Estimates, from a fitted model

For each compound: ML-estimated lattice constant c [Å]; ML-estimated mean atomic volume [Å³/atom]
CrSr<sub>3</sub>HN<sub>3</sub> (P6<sub>3</sub>/m), 6.66 16.74
Y0.96LaBi0.04V2S8 (I41/amd), 10.55 22.9
EuCo1.7Ni0.3As2 (I4/mmm), 10.37 17.45
Bi1.36Au0.64PdO4 (P4/ncc), 7.34 14.13
VSiP<sub>2</sub>S<sub>9</sub> (P4/ncc), 10.22 23.6
LaGa2Mn2 (I4/mmm), 9.01 19.90
Sn<sub>6</sub>Ni<sub>4</sub>Al<sub>9</sub>Er (P4<sub>2</sub>/nmc), 11.35 18.19
Ti<sub>3</sub>Er<sub>2</sub>Se<sub>4</sub> (P4<sub>1</sub>2<sub>1</sub>2), 7.71 20.0
Bi<sub>2</sub>P<sub>3</sub>H<sub>3</sub>O<sub>9</sub> (P6<sub>3</sub>/m), 9.74 13.52
Ti0.65Ge0.35O2 (P42/mnm), 5.96 10.05
DyGd<sub>2</sub>Si<sub>2</sub> (I4/mmm), 8.22 24.2
MgLaPO (P4/nmm), 9.71 19.12
Lu<sub>0.5</sub>Fe<sub>0.5</sub>PO<sub>4</sub> (I4<sub>1</sub>/amd), 9.75 11.81
FeVAl (P-62m), 4.243 13.17
Ti<sub>0.862</sub>Nb<sub>0.1785</sub>Zr<sub>0.0595</sub>Al<sub>0.9</sub> (P4/mmm), 8.07 16.77
W<sub>2</sub>VLaSr<sub>2</sub>O<sub>12</sub> (I4<sub>1</sub>/a), 14.58 13.98
Cu<sub>0.89</sub>InMn<sub>0.11</sub>Te<sub>2</sub> (I-42d), 13.13 29.8
Gd<sub>0.97</sub>Dy<sub>0.03</sub>PtIn (P-62m), 4.029 21.8
Pb0.03Mn2.97TeS6 (R-3), 11.08 21.0
La<sub>3</sub>FeAlS<sub>7</sub> (P6<sub>3</sub>), 6.12 22.5
NdSb<sub>2</sub>Pt (P4/nmm), 10.06 24.0
Mg0.99Li0.01 (P63/mmc), 6.17 23.4
In<sub>4</sub>Ba (I4/mmm), 13.12 29.5
Te<sub>4</sub>Pb<sub>3</sub> (R-3m), 37.40 33.6
Na2MnV2O7 (P-421m), 6.14 14.09
Rh<sub>7</sub>Zn<sub>3</sub>O<sub>15</sub> (P6<sub>3</sub>/mcm), 10.23 10.91
MgPrPO (P4/nmm), 13.58 18.58
NiLiAsO<sub>4</sub> (R-3), 13.32 10.79
Eu<sub>3</sub>Ge<sub>2</sub>Se<sub>4</sub>O<sub>3</sub> (P6<sub>3</sub>), 8.61 22.3
Au<sub>3</sub>Al<sub>7</sub>Y (R-3c), 23.62 17.66
ScLa<sub>2</sub> (P6<sub>3</sub>/mmc), 13.81 33.1
CoEu<sub>2</sub>Si<sub>8</sub> (P4/mmm), 7.37 17.86